# Learned estimates of DFT results for known or invented materials (not first-principles results)

Task: estimate the ML-r²SCAN with HSE06 band edges result for K on Ba's site in Ba2ZnN2 (I4/mmm) (in the growth that favours it most) (remark: further charges may be stable).
Answer: defect formation energy with E_F halfway between the VBM and CBM 1.41 eV

Q: What does ML-DFT (r2SCAN) give for the (001) surface of C7H6FNO4 (C2/c)?
A: The surface formation energy is 0.12 J m-2.

Q: What does ML-r²SCAN+rVV10 give for amorphous (SnO2)0.793(B2O3)0.087(GeO2)0.12 (remark: a learned potential made the glass)?
A: The formation energy per atom is -1.80 eV atom⁻¹.

Task: estimate the ML-r²SCAN with HSE06 band edges result for a film of VZn3 on AlGaN2(10-10) (remark: this method failed a lab check).
Answer: n-type Schottky barrier height 1.90 eV

Task: estimate the ML-r²SCAN+rVV10 result for Ir1 Mg1 Si2 (Fm-3m).
Answer: bulk modulus B 157 GPa

Task: estimate the ML-r²SCAN+rVV10 result for the Br4 I8 Ir3 Rh1 (011) surface (Pnma).
Answer: ionization energy 5.81 eV

Task: estimate the ML model of a dielectric-dependent hybrid+SOC result for the PbTi0.5Sn0.5O3/LaSc0.75Al0.25O3 interface on a (001) CaZrO3 substrate (remark: this method failed a lab check).
Answer: hole barrier from PbSn0.5Ti0.5O3 into LaAl0.25Sc0.75O3 0.79 eV

Q: What does ML-DD-RSH-CAM give for an arsenic-on-cobalt antisite defect in As2 Co1 Ni1 Sc1 Zr1 (R3m) (remark: further charges may be stable)?
A: The (-/0) charge transition level above the VBM is 1.00 eV.

Q: What does ML-DFT (r2SCAN) give for Cu3 Y1 Zn2 (P6/mmm)?
A: The ρ(300 K) is 14.2 uOhm cm.

Task: estimate the ML-DFT (r2SCAN) result for amorphous (HfO2)0.814(Al2O3)0.13(SiO2)0.056 (remark: a learned potential made the glass).
Answer: static dielectric constant 16.0

Q: What does ML-DFT (r2SCAN) give for N1 Se1 Sm3 Te2 (Pnma)?
A: The effective mass of electrons is 0.69 mₑ.

Q: What does ML-r²SCAN+rVV10 give for As1 Bi15 Hf7 La2 (P6_3/m)?
A: The Drude plasma frequency is 2.69 eV.

Q: What does ML-r²SCAN+U give for Al1 B2 O6 Sc1 (R-3)?
A: The enthalpy of formation is -3.20 eV atom⁻¹.

Task: estimate the ML-DFT (r2SCAN) result for the (111) surface of Th6Pd16Sn7 (Fm-3m).
Answer: surface formation energy 1.23 J m-2

Task: estimate the ML-r²SCAN+rVV10 with HSE06 band edges result for Mg3Nb6O11(10-10) on Zn2SnO4(010) [spinel (110)].
Answer: hole barrier from Mg3Nb6O11 into Zn2SnO4 2.20 eV

Q: What does ML-DFT (r2SCAN) give for Co12 La2 Ni1 Pt9 (Immm)?
A: The ρ(300 K) is 23.9 uOhm cm.

Q: What does an ML model of a dielectric-dependent hybrid+SOC give for SrZrO3/KTa0.5Nb0.5O3 on NdScO3(001) (remark: this method failed a lab check)?
A: The hole barrier from SrZrO3 into KTa0.5Nb0.5O3 is -0.45 eV.

Task: estimate the ML-DFT (r2SCAN) result for the Ce2 O6 Zr1 (10-13) surface (P-3m1).
Answer: ionization energy 6.58 eV

Q: What does ML-r²SCAN+rVV10 give for LaSF(001) on a BaHCl(101) substrate (remark: this method failed a lab check)?
A: The separation work is 0.73 J m-2.

Q: What does ML-DFT (r2SCAN) give for Bi3 K1 Ni2 Zr2 (P-3m1)?
A: The elastic shear modulus is 21.0 GPa.

Task: estimate the ML-DFT (r2SCAN) result for the neutral aluminum vacancy in Al1 B2 Fe2 (Cmmm) (in the aluminum-rich limit).
Answer: defect formation enthalpy ΔH_f 2.44 eV

Q: What does ML-r²SCAN+rVV10 give for amorphous Hf0.67Zr0.12Si0.11B0.1O0.818N0.755 (remark: a learned potential made the glass)?
A: The density ρ is 8.22 g/cm³.

Task: estimate the ML-DFT (r2SCAN) result for a Mo3Hf gate electrode on a-SiO2 (remark: a learned potential made the glass; this method failed a lab check).
Answer: effective work function 3.91 eV

Q: What does ML-r²SCAN+rVV10 with HSE06 band edges give for SnO(001) on Zr3GeO8(001)?
A: The hole barrier from SnO into Zr3GeO8 is 3.89 eV.

Task: estimate the ML-r²SCAN with HSE06 band edges result for AuZn on 6H-SiC(000-1) (remark: this method failed a lab check).
Answer: n-type Schottky barrier height 2.40 eV

Task: estimate the ML-r²SCAN+rVV10 result for 1L SnO on a Ni(100) electrode.
Answer: work of separation without relaxation 2.00 J m-2

Q: What does ML-r²SCAN+rVV10 with HSE06 band edges give for P63/mmc Sr(10-10) on Fm-3m MgO(100), fit 2 (remark: this method failed a lab check)?
A: The n-type Schottky barrier height is 2.09 eV.

Q: What does ML-HSE06+SOC give for AlAs0.3125Sb0.6875/In0.4375Al0.5625As0.3125P0.1875Sb0.5 on InP(001) (remark: this method failed a lab check)?
A: The hole barrier from AlAs0.3125Sb0.6875 into In0.4375Al0.5625As0.3125P0.1875Sb0.5 is -0.05 eV.

Q: What does ML-r²SCAN+rVV10 give for TiSbTe4 (P4/mcc)?
A: The estimated band-gap energy is 0.00 eV.

Q: What does ML-r²SCAN with HSE06's shift give for amorphous (Al2O3)0.67(Ta2O5)0.25(La2O3)0.08 (remark: a learned potential made the glass; this method failed a lab check)?
A: The estimated E_g (Tauc) is 5.14 eV.

Q: What does ML-r²SCAN+rVV10 with HSE06 band edges give for the Ba2Nb5O9(001)/La2SiO5(10-1) interface (remark: this method failed a lab check)?
A: The n-type Schottky barrier height is 2.24 eV.

Q: What does ML-DFT (r2SCAN) give for Al2AsP (I-42d)?
A: The enthalpy of formation is -0.68 eV atom⁻¹.